Approximate values from a learned model for possibly hypothetical materials.

We ran ML-r²SCAN+rVV10 on the V_S[0] defect in triclinic C2H5KY3O4PS (P-1) (S-rich conditions) and found that its Δμ_tot is 0.0 Bohr magnetons.

When monoclinic Ac2ZnHf2 (C2/m) is calculated with ML-r2SCAN, the ε_2^inter(1.5 eV) is 31.

We ran ML-r2SCAN on tetragonal Na2CaCeCl8 (I-4m2) and found that its energy difference between the first and second conduction bands is 0.0 eV.

When rhombohedral Lu3Pu2Si3PtC (R-3m) is calculated with ML-r2SCAN, the Im(ε) at 633 nm is 18.

When Mn3GeSe7 (P1) is calculated with ML-r²SCAN+rVV10, the Ranganathan–Ostoja-Starzewski anisotropy index is 2.7.

We ran ML-r²SCAN+U on monoclinic CuMg(OH)4 (P2_1/c) and found that its hole DOS effective mass is 11 m_0.

We ran ML-r2SCAN on rhombohedral DySc3Mn12Be3Co6 (R3m) (remark: 4f moments left out) and found that its volume magnetization μ_0M is 0.12 T.

When orthorhombic P (010)/kesterite Cu2ZnSnS4 (100), coincidence cell 2 is calculated with ML-r²SCAN+rVV10 with HSE06 band edges, the conduction band step from the substrate to the film is 0.2 eV.